Values estimated by a neural network (not simulated directly).

ML-r2SCAN+rVV10 predicts that Sr₅Al₂As₆ (Pnma, orthorhombic) has an electron effective mass m* of 0.55 m0. ML-r2SCAN+rVV10 gives the Rh (110)/monolayer HfS₂ junction an ideal work of separation (unrelaxed) of 2.09 J m-2. ML-HSEsol gives FeSnP₂ (I4̄2d, tetragonal) (remark: without LO-TO splitting) a highest phonon wavenumber at q = 0 (without LO–TO splitting) of 384 cm⁻¹. ML-DFT-r2SCAN gives amorphous Mg61Si32Ti7 oxynitride with 10% N (remark: a learned potential made the glass) an estimated Eg including tail states of 3.08 eV. ML-r2SCAN+rVV10 predicts that TcTeO (P21/c) has an E_f of -0.90 eV atom⁻¹. ML-DFT-r2SCAN predicts that the (101̄1) surface plane of Ga₇Fe₇MoIr₃Pd₇ (P6̄2c, hexagonal) has a surface energy γ of 1.75 J m-2. ML-DFT-r2SCAN gives Pd₈Zn₂Si (C2/m, monoclinic) an estimated electronic band gap of 0.00 eV. ML-DFT-r2SCAN gives the interface between ScZr and a-ZrO₂ (remark: a learned potential made the glass) a work of separation W_sep without relaxation of 4.60 J m-2. ML-r2SCAN+rVV10 gives amorphous Ge₃₂S₁₉Se₄₉ (remark: a learned potential made the glass) a Young's modulus of 15.1 GPa. ML-DFT-r2SCAN predicts that a neutral V_{Sc} center in YSc₂Cu₃ (P4/mmm, tetragonal) (Sc-rich) has a formation energy of 2.18 eV. ML-DFT-r2SCAN gives ScTi₆Pt₇Rh₄ (R3̄m, rhombohedral) a plasma frequency ωp of 2.64 eV. ML-DFT-r2SCAN predicts that BaSb (P4/mmm, tetragonal) has an E_f of -1.16 eV atom⁻¹.